ML estimates for possibly hypothetical materials (not calculations)

We ran ML-r2SCAN on monoclinic Cu2Si2O5 (P21, #4) (at 300 K) and found that its isotopically pure lattice thermal conductivity is 2.5 W/m·K.
When orthorhombic BaY2SiN4 (Cmcm, #63) (at 300 K) is calculated with ML-r2SCAN, the isotopically pure lattice thermal conductivity is 8 W/m·K.